Machine-learning estimates, not calculations

compound, method, work of separation (WoS) [J/m2]
trigonal La2O3 (01-11) covered by ZnSe (111)A, surrogate r²SCAN+rVV10, 0.59
Pa-3 PdAs2(110) on Pm-3m YPd3(100), surrogate r²SCAN+rVV10, 2.45
Pd7Se2 (10-1) covered by ScS (100), surrogate r²SCAN+rVV10, 2.18
Pt3Ge2 (001) covered by TaIrTe4 (001), surrogate r²SCAN+rVV10, 0.62